Estimated by a model fitted to DFT

compound	symmetry	system	theory	remark	result
low quartz (O2Si)	-	substitutional carbon on the oxygen site next to substitutional lithium on the silicon site	ML-estimated DFT-HSE06	shallow levels aren't counted	transition level ε(+2/+1) measured from the VBM 2.84 eV
alpha-Al2O3	R-3c	substitutional titanium on the aluminum site next to an interstitial carbon atom	surrogate DFT-HSE06	shallow levels aren't counted	transition level ε(-1/-2) measured from the VBM 5.95 eV
monoclinic HfO4Zr	Pc	substitutional bromine on the oxygen site next to substitutional tantalum on the hafnium site, ordered alloy	ML-predicted DFT-HSE06	shallow levels aren't counted	transition level ε(+1/0) measured from the VBM 4.62 eV
GaN	-	missing nitrogen atom next to an interstitial vanadium atom	surrogate DFT-HSE06	shallow levels aren't counted	transition level ε(+3/+2) measured from the VBM 0.99 eV
4H-CSi	-	substitutional magnesium on the carbon site next to substitutional manganese on the silicon site	surrogate DFT-HSE06	shallow levels aren't counted	transition level ε(0/-1) measured from the VBM 1.62 eV
molybdenite (MoS2)	P6_3/mmc	substitutional fluorine on the sulfur site next to substitutional tin on the molybdenum site	surrogate DFT-HSE06	shallow levels aren't counted	transition level ε(0/-1) measured from the VBM 0.26 eV
beta-Ga2O3	-	substitutional indium on the gallium site next to an interstitial iron atom	estimated DFT-HSE06	shallow levels aren't counted	transition level ε(+2/+1) measured from the VBM 2.03 eV
α-BeO	-	substitutional germanium on the beryllium site next to an interstitial hydrogen atom	estimated DFT-HSE06	shallow levels aren't counted	transition level ε(+3/+1) measured from the VBM 3.04 eV
monoclinic HfO2	-	substitutional tantalum on the hafnium site next to substitutional tungsten on the hafnium site	ML-predicted DFT-HSE06	shallow levels aren't counted	transition level ε(0/-1) measured from the VBM 4.85 eV
CaF2	Fm-3m	Na on Ca's site next to Nb on Ca's site	ML-estimated DFT-HSE06	shallow levels aren't counted	transition level ε(+2/+1) measured from the VBM 3.58 eV
Si	-	palladium at a substitutional site next to platinum at a substitutional site	estimated DFT-HSE06	shallow levels aren't counted	transition level ε(-1/-2) measured from the VBM 1.05 eV
OZn	-	interstitial hydrogen atom next to an interstitial nickel atom	ML-estimated DFT-HSE06	shallow levels aren't counted	transition level ε(+2/+1) measured from the VBM 1.6 eV